According to ML-r²SCAN, La5Mn2Al8Ir4Ru3 [R-3m, #166] has an E_coh (SOC) of 5.2 eV/atom.